Estimates from a network trained on simulations for possibly hypothetical materials (not simulated directly).

Compound  Symmetry  Method  Result
Mn2V3O8  C2/m  ML-r2SCAN  electronic part of the relative permittivity at the r²SCAN level 6.32
cesium nonachlorodibismuthate (Cs₃Bi₂Cl₉)  P-3m1, trigonal  ML-r²SCAN and r²SCAN+rVV10  electronic dielectric constant 3.30
K6Rb2SiS12  Pbam  ML-HSE06  electronic dielectric constant 3.41
Ni(HSeO₃)₂  P2₁/c, monoclinic  ML-HSE06  electronic dielectric constant 3.14
CaFe2O4-type strontium samarium oxide  -  ML-r²SCANh  electronic dielectric constant 3.85
ScTlS₃  Cmc2₁, orthorhombic  ML-r2SCAN  electronic part of the relative permittivity at the r²SCAN level 7.40
HfAg₆Pd₂Se₃O₁₇  P-1, triclinic  ML-r2SCAN  electronic part of the relative permittivity at the r²SCAN level 4.66
Mg₁₃ScCu₂BS₁₇  P-1, triclinic  ML-HSE06  electronic dielectric constant 5.17
BiMgF₅  P2₁/c, monoclinic  ML-r2SCAN  electronic dielectric constant 2.54
Zr₃GeO₈  I-42m, tetragonal  ML-r²SCANh  electronic dielectric constant 4.55
RbAg₃S₂  C2/m, monoclinic  ML-r2SCAN  electronic dielectric constant 6.46
KTmHgTeO6  C2/m  ML-HSE06  electronic dielectric constant 3.46